Within ML-r2SCAN with HSE06's shift, amorphous Ca59S33Ta8 oxide (remark: a learned potential made the glass; this method failed a lab check) is found to have an estimated Tauc gap of 5.85 eV.
Within ML-r2SCAN, a Pt₃Ir electrode on a-SiO₂ (remark: a learned potential made the glass; this method failed a lab check) is found to have a Φm,eff of 5.12 eV.
LaNdEuScO6 in I4mm was studied in ML-HSE06, where its ion-clamped dielectric constant equals 4.17.
Within ML-r2SCAN, a neutral Ge vacancy in V5Ge3 in P63/mcm (Ge-rich) is found to have an E_f of 3.05 eV.
AuMnS₄Sn in No. 74 was studied in ML-r2SCAN (remark: without LO-TO splitting), where its maximum zone-center phonon frequency (no LO-TO splitting) equals 346 cm⁻¹.
The (114) surface of PrAg2Sn2 in I4/mmm was studied in an ML model of the study of adsorption in HSE06 (starting from r2SCAN's structures), where its HSE06 adsorption energy of OH equals -0.96 eV.
Within ML-r2SCAN, a RhGa₃ electrode on a-HfO₂, with 7 O/nm² at the interface (remark: a learned potential made the glass) is found to have a rigid work of separation of 3.04 J m⁻².
Within ML-r2SCAN, Pb3Ti2O5 in Pmn21 is found to have an enthalpy of formation of -2.19 eV atom⁻¹.
Within an ML model of a dielectric-dependent hybrid + SOC, the LaInO₃/SrHfO₃ heterojunction, pseudomorphic on SrZrO₃(001) (remark: this method failed a lab check) is found to have a valence band offset (LaInO₃ relative to SrHfO₃) of 0.68 eV.
the Mg(0001)/monolayer PbI₂ junction was studied in ML-r2SCAN+rVV10 with HSE06 band edges (remark: this method failed a lab check), where its n-type Schottky barrier height equals -0.28 eV.
Sn(Se) in AuKSe in No. 63 was studied in ML-HSE06 (remark: further charges may be stable), where its acceptor ionization energy (0/−1) equals 1.86 eV.
Ga and Zr on each other's sites in ZrGa2 in Cmcm (charge: 0) was studied in ML-r2SCAN, where its energy cost of swapping two nearby atoms equals 2.58 eV.
As(Ge) in Ge₃O₁₂PbSr₅ in No. 14 was studied in ML-HSE06 (remark: further charges may be stable), where its acceptor ionization energy (0/−1) equals 3.34 eV.
An isolated Cu impurity in Hf in No. 194 was studied in ML-r2SCAN, where its solution energy relative to the elemental solute equals 0.66 eV.
melt-quenched amorphous As₀.₃₈S₀.₃₇Sb₀.₁₁Si₀.₀₈Se₀.₀₆ was studied in ML-r2SCAN+D3 (remark: a learned potential made the glass), where its estimated band gap excluding tail states equals 1.77 eV.
Within ML-r2SCAN, As₈Co₁₅Fe₅N₁₂ in No. 107 is found to have an enthalpy of formation of 0.00 eV atom⁻¹.